Rough figures, taken from calculations and perturbed at random.

Going by approximate HSE, the E_bind for (P_Si–H_i)²⁻ formed from P_Si⁻ + H_i⁻ (positive means attraction) for a complex of a phosphorus-for-silicon substitution and interstitial hydrogen in sinoite (disilicon dinitride oxide) should be about 0.18 eV.
The approximate HSE number for the E_bind for Fermi level at the conduction band minimum (positive means attraction) of a complex of a beryllium-for-silicon substitution and a gallium-for-silicon substitution in 4H-silicon carbide is about -1.16 eV.
Evaluating the E_bind for Fermi level in the middle of the gap (positive means attraction) for a complex of a gallium-for-aluminum substitution and a hafnium-for-aluminum substitution in θ-alumina (C2/m) with approximate HSE gives about -0.02 eV.
What does approximate r²SCAN give for the E_bind for (Ga_As–N_As)⁻ formed from Ga_As⁻ + N_As⁰ (positive means attraction) of a complex of gallium on the arsenic site and a nitrogen-for-arsenic substitution in gallium arsenide (GaAs)? 0.3 eV.
The value we adopt for the approximate PBE0 E_bind for (C_O–Mg_Al)⁰ formed from C_O⁺ + Mg_Al⁻ (positive means attraction) of a complex of a carbon-for-oxygen substitution and a magnesium-for-aluminum substitution in alpha-alumina (R-3c) is 0.95 eV.
[approximate r²SCAN] The E_bind for (Mg_B–Mg_B)⁰ formed from Mg_B⁰ + Mg_B⁰ (positive means attraction) for a complex of a magnesium-for-boron substitution and a magnesium-for-boron substitution in hexagonal boron nitride (remark: Mg_B–Mg_B can rearrange into a lower defect) is 2.1 eV.
